These calculated values have been blurred a little, so none is exact

aluminum nitride AlN, S–O complex (S(N)–O(N)) by approximate HSE06 -> (2+/0) level relative to the valence band maximum 4.37 eV
θ-Al2O3 [C2/m], N on O's site by approximate HSE06 -> (+/0) level relative to the valence band maximum 1.35 eV
monoclinic ZrO2 [P21/c], Ga on Zr's site next to Sr on Zr's site by approximate HSE06 (remark: the host may rearrange around Ga_Zr–Sr_Zr(0); the host may rearrange around Ga_Zr–Sr_Zr(-1)) -> (0/−) level relative to the valence band maximum 0.5 eV
m-HfO2, Ti–N complex (Ti(Hf)–N(O)) by approximate HSE06 (remark: the host may rearrange around N_O–Ti_Hf(+5)) -> (5+/3+) level relative to the valence band maximum 0.55 eV
α-quartz SiO2 [P3_221, #154], interstitial Na (Na(i)) by approximate HSE06 (remark: the host may rearrange around Na_i(-1)) -> (+/−) level relative to the valence band maximum 6.69 eV
bixbyite In2O3, F–Zr complex (F(i)–Zr(In)) by approximate HSE06 -> (+/0) level relative to the valence band maximum 0.73 eV
gallium nitride GaN, H–vacancy complex (H(i)–Va(Ga)) by approximate HSE06 -> (0/−) level relative to the valence band maximum 1.71 eV